Machine-learning estimates, not calculations

According to ML-HSE06, Br on N's site next to Zr on Si's site in β-Si3N4 has a pair binding energy (Br_N(0) + Zr_Si(0) → Br_N–Zr_Si(0)) of 1.06 eV.
According to surrogate HSE06, the B_N substitutional defect in the first coordination shell of F substituting for N in h-BN has a binding energy associated with B_N(-1) + F_N(0) → B_N–F_N(-1) of 1.69 eV.
At the ML-r2SCAN level, the Cd interstitial in charge state +2 in SiC (4H) shows an energy barrier for diffusion (excluding formation) of 1.26 eV.
At the ML-predicted HSE06 level, I at an O site paired with an O_i interstitial in alpha-Al2O3 [R-3c] (remark: shallow levels aren't counted) shows a transition level above valence band (+1/-1) of 3.8 eV.
At the ML-estimated HSE06 level, an aluminum atom occupying a gallium site next to substitutional carbon on the antimony sublattice in zinc-blende GaSb [F-43m] shows a binding energy of the pair in charge state -1 of 0.12 eV.
According to surrogate HSE06, the As_Si-N_i complex in alpha-quartz SiO2 (remark: shallow levels aren't counted) has a (0/-2) level measured from the valence band maximum of 5.89 eV.
At the ML-predicted HSE06 level, Ba occupying one Zr site paired with the C interstitial at nearest-neighbour distance in monoclinic ZrO2 [P21/c] shows a complex binding energy for total charge -1 of 1 eV.
At the ML-predicted HSE06 level, a vacancy on the Ga sublattice with a single C atom replacing O as its nearest neighbour in β-Ga2O3 shows a reaction energy gain for C_O(+4) + v_Ga(-1) → C_O–v_Ga(+3) of 6.89 eV.